The (100) face of tetragonal strontium chromate in I4_1/amd, tetragonal (from the bulk band edges) was studied in ML-r2SCAN, where its ionization energy equals 7.70 eV.